| Crystal | Theory | Remark | Zero-frequency dielectric constant |
|---|---|---|---|
| non-crystalline Zn0.38Sn0.29In0.19Hf0.14O1.525 | ML-r2SCAN | a learned potential made the glass | 15.8 |
| amorphous Se50Te50 oxide | ML-r2SCAN | a learned potential made the glass | 17.5 |